Estimates only: a machine-learned model predicted what each named method would give, and no value below is a calculation or measurement. Some random noise has been added.

At the ML-predicted HSE06 level, the pair binding strength (energy by which the neutral pair lies below its separate neutral constituents) for N on the Ge sublattice in the first coordination shell of substitutional B in Ge is 0.8 eV.
The ML-predicted r2SCAN functional places the relaxed separation energy per unit area for an interface holding 1.0e15 atoms/cm² of H between Al(001) and C40-type TaSi2(11-21) (remark: not checked against measurements) at 0.9 J/m2.
Next is a single Cu interstitial placed at the ZrGe (FeB type)-on-SiGe(110) interface (remark: an idealized interface), where ML-predicted r2SCAN puts the interfacial segregation energy (energy at the preferred interface site, taking the semiconductor interior as zero) at -2.10 eV.
In the case of one Ru atom in an interstitial position at the IrGa/Si(111) interface (remark: an idealized interface), the interfacial dopant segregation energy from ML-predicted r2SCAN is about -2.00 eV.
For C occupying one Si site located at the Si(001)/HfGe boundary (remark: an idealized interface), the segregation energy expected from ML-predicted r2SCAN is -0.9 eV.
With exchange and correlation described by ML-predicted r2SCAN, the relaxed adhesion energy (work per area to split the interface, minimized over which surface keeps the impurity) for CoAl(110) deposited over 0.54 ML of N on baddeleyite-type ZrO2(-111) (remark: not checked against measurements) is 1.7 J/m².
Entry for Cu(111) bonded to orthorhombic perovskite-type LaScO3(100) with 1.0e15 C atoms per square centimetre in between (remark: not checked against measurements): ML-predicted r2SCAN relaxed work of separation = about 0.6 J/m².
Applied to the Te-on-N substitution with a single Cr interstitial as its nearest neighbour in wurtzite GaN, ML-predicted HSE06 gives the defect-pair binding energy (all species neutral, positive for attraction) as 0.3 eV.
For a system consisting of CuPd(110) in contact with SiO2(111) (α-cristobalite structure) across an interface containing 1.9 atoms of Si per square nanometre (remark: this method failed a lab check: a work of adhesion's change between two substrates), the ML-predicted r2SCAN+rVV10 relaxed work of separation (cost per unit area of detaching the film, with the impurity on the more favourable face) is about 0.8 J/m2.
In the ML-predicted r2SCAN+rVV10 description of Ta-ended aluminium diboride-type TaB2(0001) coated with Ag(111), with a sheet density of 6.9e14 H atoms per cm² at the boundary (remark: this method has passed no lab check, and failed one on pairs that react), the impurity-modified work of separation is about 2.5 J/m².
Checked the ML-predicted HSE06 pair dissociation energy (energy needed to split the neutral pair into isolated neutral defects) for the Co interstitial in the first coordination shell of the Be-on-Ge substitution in Ge and got 1.4 eV.
Evaluating the binding energy (neutral pair relative to its separate neutral parts, positive if bound) for a complex of one Ru atom in an interstitial position and a single Te atom replacing Se at nearest-neighbour separation in bulk 2H-WSe2 with ML-predicted HSE06 gives about 0.0 eV.
According to ML-predicted HSE06, the defect-defect binding energy for the 1NN complex of the B interstitial with Ca substituting for Si in SiC (P63mc) (remark: all defects neutral) equals 3.55 eV.
Our ML-predicted HSE06 estimate of the neutral complex binding energy for a pair of adjacent defects in hafnon, HfSiO4 comprising substitutional As on the Si site and a vacancy left by a missing Hf atom is 5.6 eV.
